Within ML-r2SCAN and HSE06, Be2B2NO7 (No. 121) is found to have a static permittivity of 5.79.
Ca2YMoO6 (No. 12) was studied in ML-r2SCAN+U and HSE06, where its static permittivity equals 33.2.
Ba2MgSbAs (No. 36) was studied in ML-r2SCAN and r2SCAN+rVV10, where its static permittivity equals 15.5.
YF3 (No. 194) was studied in ML-r2SCAN, where its static permittivity equals 11.6.
Cr2Ti2O7 (No. 2) was studied in ML-HSEsol, where its static permittivity equals 19.8.
Ga14Pd3O26 (No. 5) was studied in ML-r2SCAN0, where its static permittivity equals 11.6.
Within ML-r2SCAN and HSE06, Ac2Tc2O7 (No. 227) is found to have a static permittivity of 21.6.
Within ML-r2SCAN, Al2Ga2NiO7 (No. 15) is found to have a static permittivity of 8.3.
Y2B4O9 (No. 15) was studied in ML-PBE0, where its static permittivity equals 10.5.
Within ML-r2SCAN, Al2TiO5 (No. 62) is found to have a static permittivity of 15.7.
Tl2CoAt2Cl2 (P21/m) was studied in ML-r2SCAN+U+rVV10 and HSE06, where its static permittivity equals 12.9.
Within ML-r2SCAN, C2GeO6 (C2/c) is found to have a static permittivity of 4.88.
Within ML-r2SCAN+U and HSE06, PtTi2O6 (P42/mnm) is found to have a static permittivity of 40.2.
Within ML-r2SCAN, ordered Ba4Hf0.5Zr0.5As4 (No. 43) is found to have a static permittivity of 17.8.
Within ML-r2SCANh, PrInO3 (No. 52) is found to have a static permittivity of 20.1.
Cd4P7Pd8NO32 (No. 15) was studied in ML-r2SCAN, where its static permittivity equals 8.7.